Learned estimates of DFT results for possibly hypothetical materials (not simulated directly):

ML-HSE06 gives a-Si₁₈.₆Ta₁₄.₆O₅₃.₅N₁₃.₄ (remark: a learned potential made the glass) an estimated Eg including tail states of 3.59 eV. ML-HSE06 predicts that amorphous scandium silicon aluminum titanium oxide (Sc₀.₄₃Si₀.₃₄Al₀.₁₆Ti₀.₀₇O₁.₇₀₅) (remark: a learned potential made the glass) has an estimated Eg including tail states of 4.89 eV.